{"formula": "Cs2AgYF6", "sg": "Fm-3m", "xc": "ML-r2SCAN + SOC", "SOC-induced valence-band spin splitting [meV]": 0.0}
{"formula": "ZnIn2Se4", "sg": "Fd-3m", "xc": "ML-r2SCAN + SOC", "SOC-induced valence-band spin splitting [meV]": 0.0}
{"formula": "Ag2ScO2F", "sg": "Pmmn", "xc": "ML-r2SCAN + SOC", "SOC-induced valence-band spin splitting [meV]": 0.0}
{"formula": "C18H6O18N2", "sg": "P-1", "xc": "ML-r2SCAN + SOC", "SOC-induced valence-band spin splitting [meV]": 0.0}
{"formula": "SrAgTaS4", "sg": "P21/m", "xc": "ML-r2SCAN + SOC", "SOC-induced valence-band spin splitting [meV]": 0.0}
{"formula": "YTeO4F", "sg": "C2/m", "xc": "ML-r2SCAN + SOC", "SOC-induced valence-band spin splitting [meV]": 0.0}
{"formula": "SnCdGeTe4", "sg": "C2", "xc": "ML-r2SCAN + SOC", "SOC-induced valence-band spin splitting [meV]": 76.5}
{"formula": "Mg2Ti3O8", "sg": "C2/m", "xc": "ML-r2SCAN + SOC", "SOC-induced valence-band spin splitting [meV]": 0.0}
{"formula": "C5H6FNO5", "sg": "P-1", "xc": "ML-r2SCAN + SOC", "SOC-induced valence-band spin splitting [meV]": 0.0}
{"formula": "Cs2YBiTe4", "sg": "C2/m", "xc": "ML-r2SCAN + SOC", "SOC-induced valence-band spin splitting [meV]": 0.0}
{"formula": "TlRe3S4Br2", "sg": "P-1", "xc": "ML-r2SCAN + SOC", "SOC-induced valence-band spin splitting [meV]": 0.0}
{"formula": "Cs6RbTl5Zn6Cl24", "sg": "P-1", "xc": "ML-r2SCAN + SOC", "SOC-induced valence-band spin splitting [meV]": 0.0}
{"formula": "C14H8ClCrHgBrO3", "sg": "P21", "xc": "ML-r2SCAN + SOC", "SOC-induced valence-band spin splitting [meV]": 7.5}
{"formula": "CeBi3S6", "sg": "P21/m", "xc": "ML-r2SCAN + SOC", "SOC-induced valence-band spin splitting [meV]": 0.0}
{"formula": "SrAl2F8", "sg": "Cmmm", "xc": "ML-r2SCAN + SOC", "SOC-induced valence-band spin splitting [meV]": 0.0}
{"formula": "ordered CaMgSn1.5Ge0.5Se4", "sg": "P3m1", "xc": "ML-r2SCAN + SOC", "SOC-induced valence-band spin splitting [meV]": 31.4}
{"formula": "Li5Ac2B3H35N5", "sg": "P21", "xc": "ML-r2SCAN + SOC", "SOC-induced valence-band spin splitting [meV]": 0.4}
{"formula": "Ag4HfSe4", "sg": "I-42m", "xc": "ML-r2SCAN + SOC", "SOC-induced valence-band spin splitting [meV]": 42.0}
{"formula": "NaNbO2(TeO3)", "sg": "P212121", "xc": "ML-r2SCAN + SOC", "SOC-induced valence-band spin splitting [meV]": 0.6}
{"formula": "PV3O10", "sg": "P-4m2", "xc": "ML-r2SCAN + SOC", "SOC-induced valence-band spin splitting [meV]": 0.0}
{"formula": "Rb4BaTh2Ag4Se10", "sg": "P-1", "xc": "ML-r2SCAN + SOC", "SOC-induced valence-band spin splitting [meV]": 0.0}
{"formula": "BiTc12O25", "sg": "P-1", "xc": "ML-r2SCAN + SOC", "SOC-induced valence-band spin splitting [meV]": 0.0}
{"formula": "Ca3InTi2Si3O14F", "sg": "P-1", "xc": "ML-r2SCAN + SOC", "SOC-induced valence-band spin splitting [meV]": 0.0}
{"formula": "Bi2Te3", "sg": "R-3m", "xc": "ML-r2SCAN + SOC", "SOC-induced valence-band spin splitting [meV]": 0.0}